Machine-learning estimates for materials that may not exist:

formula & theory & remark & result \\
\hline
Si3Rh/zirconia & ML-r2SCAN & a learned potential made the glass; this method failed a lab check & EWF 3.84 eV \\
zinc silicate-I & ML-r2SCAN+rVV10, without spin-orbit coupling, over all directions & - & average electron effective mass 0.39 m_e \\